Task: estimate the ML-r2SCAN+rVV10 result for amorphous In71Ga19Zn10 oxide (remark: a learned potential made the glass).
Answer: formation energy -1.80 eV/atom

Q: What does ML-r2SCAN+rVV10 give for melt-quenched amorphous Te$_{47}$Sc$_{25}$S$_{16}$Ge$_{12}$ (remark: a learned potential made the glass)?
A: The formation energy is -0.66 eV/atom.

Task: estimate the ML-r2SCAN+rVV10 result for amorphous Zr40Hf39Al21 oxynitride with 6% N (remark: a learned potential made the glass).
Answer: formation energy -3.47 eV/atom

Q: What does ML-r2SCAN+rVV10 give for melt-quenched amorphous ZnO-GeO$_2$-WO$_3$ (29 mol% GeO$_2$ and 19 mol% WO$_3$, balance ZnO) (remark: a learned potential made the glass)?
A: The formation energy is -1.83 eV/atom.

Q: What does ML-r2SCAN+rVV10 give for melt-quenched amorphous Al$_{0.9}$Lu$_{0.1}$O$_{0.6}$N$_{0.6}$ (remark: a learned potential made the glass)?
A: The formation energy is -2.29 eV/atom.

Q: What does ML-r²SCAN give for a-Fe$_{82}$B$_{14}$C$_4$ (remark: a learned potential made the glass)?
A: The formation energy is 0.09 eV/atom.

Q: What does ML-r2SCAN+rVV10 give for melt-quenched amorphous TiO$_2$-ZrO$_2$-Bi$_2$O$_3$-Ta$_2$O$_5$ (31.5 mol% ZrO$_2$, 6.7 mol% Bi$_2$O$_3$ and 5.6 mol% Ta$_2$O$_5$, balance TiO$_2$) (remark: a learned potential made the glass)?
A: The formation energy is -3.19 eV/atom.

Task: estimate the ML-r2SCAN+rVV10 result for melt-quenched amorphous Ge–H (70 at.% Ge and 30 at.% H, 1.901 g/cm3) (remark: a learned potential made the glass).
Answer: formation energy 0.24 eV/atom